Estimated by a model fitted to DFT

Compound	Method	Remark	Work of separation [J/m²]
orthorhombic perovskite-structured CaSnO$_{3}$(001)–CuZn(110) interface	estimated r²SCAN+rVV10	this method failed a lab check: a work of adhesion's change between two substrates	1.22
cubic PaIr$_{3}$(110)/cubic Co$_{2}$MnGa(110) stack	estimated r²SCAN+rVV10	-	4.87
tetragonal MnAl(001)/tetragonal Cu$_{2}$CdSnTe$_{4}$(101) stack	estimated r²SCAN+rVV10	this method failed a lab check: work of separation	1.97
tetragonal TiAl(110)/trigonal Ag$_{2}$F(10$\bar{1}$0) stack	estimated r²SCAN+rVV10	-	3.03
Fm-3m LiF(100) on Pbcn Rh2S3(100)	estimated r²SCAN+rVV10	-	0.31
Pm-3m YPt3(111) on I41/amd Mo2N(001)	estimated r²SCAN+rVV10	-	3.3
tetragonal TiGa$_{3}$(001)/cubic TbAs(100) stack	estimated r²SCAN+rVV10	-	1.53
I4/mmm In(101) on P-3m1 Ag2F(10-10)	estimated r²SCAN+rVV10	-	1.48
ζ-Fe2N-structured V$_{2}$C(110)–CoAl(110) interface	estimated r²SCAN+rVV10	this method has passed no lab check, and failed one on pairs that react	3.97
cubic ZrB$_{12}$(111)/tetragonal WSi$_{2}$(110) stack	estimated r²SCAN+rVV10	-	4.09
cubic GaP(100)/rhombohedral NaErS$_{2}$(10$\bar{1}$4) stack	estimated r²SCAN+rVV10	-	0.87
MnP-structured PdSi(011)–Zn(0001) interface	estimated r²SCAN+rVV10	this method has passed no lab check, and failed one on pairs that react	1.71
cubic MgIn$_{2}$S$_{4}$(100)/cubic C(100) stack	estimated r²SCAN+rVV10	-	3.11
lithium niobate-structured LiTaO$_{3}$(11$\bar{2}$0)–Os(0001) interface	estimated r²SCAN+rVV10	this method failed a lab check: a work of adhesion's change between two substrates	1.6
lithiophosphate-structured Li$_{3}$PO$_{4}$(010)–Re(0001) interface	estimated r²SCAN+rVV10	this method failed a lab check: a work of adhesion's change between two substrates	0.69
rhombohedral Al$_{2}$O$_{3}$(0001)/cubic YN(100) stack	estimated r²SCAN+rVV10	-	1.9